Please note that all values here are machine-learned estimates of the indicated method's results, not actual calculations or measurements. Some random noise has been added.

Q: What is the ML-predicted r2SCAN relaxed separation work for an interface holding H at 0.11 monolayer coverage between Cu(111) and Ru-ended caesium chloride-type RuSi(111) (remark: not checked against measurements)? A: 2.5 J/m².
Note that the ML-predicted r2SCAN work of adhesion (energy per area to part the interface into relaxed surfaces, leaving the impurity where the energy is lower) for NiAl(110) on Ti2N(110) (anti-rutile structure) with N at 12.7 atoms per nm² trapped beneath the film (remark: not checked against measurements) is 1.6 J/m2.
For the Pt(001)/SiO2(111) (α-cristobalite structure) interface with 1.07 ML of Zr (remark: this method failed a lab check: a work of adhesion's change between two substrates), the relaxed interfacial work of separation expected from ML-predicted r2SCAN+rVV10 is 1.89 J/m2.
The table lists the ML-predicted r2SCAN impurity-modified work of separation for Na(110) bonded to SrF2(111) (fluorite structure) with S at a dose of 9.7e14 cm^-2 in between (remark: not checked against measurements) as 0.0 J/m².
